Estimated by a model fitted to DFT

Calculations on a Mo3B2(110) [P4/mbm]/HfC(100) [Fm-3m] junction with ML-r2SCAN+rVV10 yield a work of separation of 4.12 J/m².

Calculations on a Mo2GaC(0001) [P6_3/mmc]/InSb(111)A [F-43m] junction with ML-r2SCAN+rVV10 (remark: this method failed a lab check: work of separation) yield a work of separation of 3.1 J/m².

Calculations on Fm-3m PaN(111) on Pnma SrV2O6(100) with ML-r2SCAN+rVV10 (remark: this method failed a lab check: work of separation) yield a work of separation of 2.72 J/m².

With ML-r2SCAN+rVV10, we obtain for P63/mmc Ti3SiC2(10-12) on I-42m Cu2CdSiTe4(001) (remark: this method failed a lab check: work of separation) a work of separation of 1.3 J/m².

With ML-r2SCAN+rVV10, we obtain for I-42d CdSiAs2(110) on I4mm Pb2ZrTiO6(100) [perovskite (110)] a work of separation of 0.95 J/m².

With ML-r2SCAN+rVV10, we obtain for a Nb3Si(100) [P4_2/n]/W(100) [Pm-3n] junction a work of separation of 5.74 J/m².

With ML-r2SCAN+rVV10, we obtain for I4/mcm Zr2Ni(110) on P4/mmm MnIr(110) a work of separation of 4.45 J/m².

Calculations on a Co2FeAl(111) [Fm-3m]/Nb(111) [Im-3m] junction with ML-r2SCAN+rVV10 yield a work of separation of 4.91 J/m².

With ML-r2SCAN+rVV10, we obtain for a TiN(100) [Fm-3m]/CaGe2O5(100) [P-1] junction (remark: this method failed a lab check: work of separation) a work of separation of 0.9 J/m².

Calculations on an Ag2SiS3(001) [P2_1/c]/ZnSnSb2(100) [I-42d] junction with ML-r2SCAN+rVV10 yield a work of separation of 0.49 J/m².

With ML-r2SCAN+rVV10, we obtain for Ti(0001)/TiSi(001) (remark: this method has passed no lab check, and failed one on pairs that react) a work of separation of 4.24 J/m².

Calculations on a LaGa2(10-12) [P6/mmm]/NbFeSb(110) [F-43m] junction with ML-r2SCAN+rVV10 (remark: this method failed a lab check: work of separation) yield a work of separation of 2.45 J/m².

Calculations on a Si3N4(10-10) [P6_3/m]/BaF2(111) [Fm-3m] junction with ML-r2SCAN+rVV10 yield a work of separation of 1.39 J/m².

With ML-r2SCAN+rVV10, we obtain for Zr(0001)/Ta-terminated Ta2B(001) (remark: this method has passed no lab check, and failed one on pairs that react) a work of separation of 4.02 J/m².

With ML-r2SCAN+rVV10, we obtain for a Tm(0001) [P6_3/mmc]/LiTl(111) [Pm-3m] junction a work of separation of 1.96 J/m².

Calculations on R-3m B(10-11) on R-3m Sb2Te3(0001) with ML-r2SCAN+rVV10 yield a work of separation of 1.81 J/m².